bcc Nb(110)/rhombohedral CuAlO2(01-12) by ML-r2SCAN+rVV10 with HSE06 band edges (remark: this method failed a lab check) => electron barrier 1.44 eV
tetragonal TiAl3(001)/orthorhombic Sb2S3(100) by ML-r2SCAN+rVV10 with HSE06 band edges (remark: this method failed a lab check) => electron barrier 0.76 eV
marcasite-type NiSb2(010)/tetragonal CdSnP2(110) by ML-r2SCAN+rVV10 with HSE06 band edges (remark: this method failed a lab check) => electron barrier 0.43 eV
rutile RuO2(100)/scheelite-type SrZnF4(001) by ML-r2SCAN+rVV10 with HSE06 band edges (remark: this method failed a lab check) => electron barrier 3.06 eV
fcc Ni(100)/tetragonal Ba2ZnN2(001) by ML-r2SCAN+rVV10 with HSE06 band edges (remark: this method failed a lab check) => electron barrier 0.93 eV
orthorhombic V3B4(001)/cubic ZnSe(110) by ML-r2SCAN+rVV10 with HSE06 band edges (remark: this method failed a lab check) => electron barrier 0.59 eV
hexagonal WN(0001)/trigonal SnS2(0001) by ML-r2SCAN+rVV10 with HSE06 band edges (remark: this method failed a lab check) => electron barrier 0.74 eV
Pm-3m LaMg(100) on Fm-3m SrO(100) by ML-r2SCAN+rVV10 with HSE06 band edges (remark: this method failed a lab check) => electron barrier 0.46 eV